R-3c Fe2O3(0001) on Fm-3m Mg2Ge(111) was studied in ML-r2SCAN+rVV10 with HSE06 band edges, where its valence band offset of Fe2O3 with respect to Mg2Ge equals -2.5 eV.